Calculated results with some random noise added

Formula & Case & Functional & +1/-1 ionization level above the VBM [eV] \\
\hline
hexagonal GaN & nearest-neighbour configuration of Zn occupying one Ga site and the F_N substitutional defect & approximate HSE06 & 2.94 \\